ML-r2SCAN meta-GGA predicts that V3TlO8 (P2_1/m, #11) has a maximum phonon frequency of 1060 cm^-1.
ML-r2SCAN meta-GGA gives GeOHI (Pnma, #62) a maximum phonon frequency of 3768 cm^-1.
ML-r2SCAN meta-GGA gives TaLaO4 (C2/c, #15) a maximum phonon frequency of 830 cm^-1.
ML-r2SCAN meta-GGA gives BaCuPO4Cl (P2_12_12_1, #19) a maximum phonon frequency of 1122 cm^-1.